Neural-network predictions for real and hypothetical materials (not first-principles results):

C32H28N2O6S2 (space group P-1)
functional: ML-r²SCAN+rVV10 shifted to the HSE06 gap
double refraction for 589 nm light: 0.59